Estimated by a model fitted to DFT

{"formula": "film of hexagonal Co(10-11) on Ag2F(01-11)", "xc": "surrogate r2SCAN+rVV10", "work per unit area to separate the interface into two free surfaces [J m-2]": 2}
{"formula": "film of HfH2(112) on Hf(10-10)", "xc": "surrogate r2SCAN+rVV10", "work per unit area to separate the interface into two free surfaces [J m-2]": 3.9}